Estimates for ideal, clean interfaces

Calculations on the cubic Co<sub>2</sub>MnSi(110)/tetragonal Zr<sub>3</sub>Te(110) interface with ML-r2SCAN+rVV10 yield a work of separation of 3.85 J/m². With ML-r2SCAN+rVV10, we obtain for the α-Al(110)/tetragonal SrNb<sub>4</sub>O<sub>6</sub>(001) interface a work of separation of 1.52 J/m².